Mn<sub>3</sub>Ge<sub>4</sub>Ga in I4/mmm | ML-r²SCAN | transport spin polarization P<sub>t</sub> 29 %
Ba2Pd6NSn in R-3m | ML-r²SCAN | B/G ratio 3.83